Estimated by a model fitted to DFT

When Zr at a site normally held by Hf as a nearest neighbour of a single B atom replacing Hf in monoclinic HfO2 [P21/c] is calculated with ML-predicted HSE06, the binding energy for B_Hf(-3) + Zr_Hf(0) → B_Hf–Zr_Hf(-3) is 0.13 eV.
When substitutional barium on the silicon sublattice paired with a selenium atom occupying an oxygen site in α-quartz SiO2 is calculated with ML-estimated HSE06 (remark: shallow levels aren't counted), the position of the +2/+1 level above the VBM is 1.37 eV.